Ga₀.₃₁₂₅In₀.₆₈₇₅As/Al₀.₅In₀.₅P heterojunction, coherently strained to (001)-oriented GaAs / ML-HSE06 + SOC (remark: this method failed a lab check) / VBO (In₀.₆₈₇₅Ga₀.₃₁₂₅As − In₀.₅Al₀.₅P): 0.99 eV
In₀.₈₁₂₅Ga₀.₁₈₇₅As₀.₁₈₇₅P₀.₈₁₂₅/Ga₀.₇₅In₀.₂₅Sb heterojunction, coherently strained to (110)-oriented AlAs₀.₉₃₇₅Sb₀.₀₆₂₅ / ML-HSE06 + SOC (remark: this method failed a lab check) / VBO (In₀.₈₁₂₅Ga₀.₁₈₇₅As₀.₁₈₇₅P₀.₈₁₂₅ − In₀.₂₅Ga₀.₇₅Sb): -1.39 eV
Ga₀.₃₁₂₅Al₀.₆₈₇₅P/ZnSe₀.₀₆₂₅S₀.₉₃₇₅ heterojunction, coherently strained to (001)-oriented GaAs₀.₆₈₇₅P₀.₃₁₂₅ / ML-HSE06 + SOC (remark: this method failed a lab check) / VBO (Al₀.₆₈₇₅Ga₀.₃₁₂₅P − ZnS₀.₉₃₇₅Se₀.₀₆₂₅): 0.63 eV
GaP₀.₆₂₅As₀.₃₇₅/Ga₀.₆₂₅Al₀.₃₇₅P heterojunction, coherently strained to (001)-oriented AlAs / ML-HSE06 + SOC (remark: this method failed a lab check) / VBO (GaAs₀.₃₇₅P₀.₆₂₅ − Al₀.₃₇₅Ga₀.₆₂₅P): 0.34 eV
Zn0.6875Cd0.3125Se/Ge on Si0.25Ge0.75(001) / ML-HSE06 + SOC (remark: this method failed a lab check) / VBO (Zn₀.₆₈₇₅Cd₀.₃₁₂₅Se − Ge): -1.34 eV
In0.6875Al0.3125P/In0.4375Al0.5625As on In0.6875Ga0.3125P(110) / ML-HSE06 + SOC (remark: this method failed a lab check) / VBO (In₀.₆₈₇₅Al₀.₃₁₂₅P − In₀.₄₃₇₅Al₀.₅₆₂₅As): -0.43 eV
In₀.₁₂₅Ga₀.₈₇₅As₀.₆₈₇₅P₀.₃₁₂₅/AlAs heterojunction, coherently strained to (110)-oriented GaAs / ML-HSE06 + SOC (remark: this method failed a lab check) / VBO (In₀.₁₂₅Ga₀.₈₇₅As₀.₆₈₇₅P₀.₃₁₂₅ − AlAs): 0.47 eV
Al₀.₃₇₅In₀.₆₂₅P/In₀.₃₇₅Ga₀.₆₂₅As₀.₉₃₇₅P₀.₀₆₂₅ heterojunction, coherently strained to (001)-oriented InAs / ML-HSE06 + SOC (remark: this method failed a lab check) / VBO (In₀.₆₂₅Al₀.₃₇₅P − In₀.₃₇₅Ga₀.₆₂₅As₀.₉₃₇₅P₀.₀₆₂₅): -0.48 eV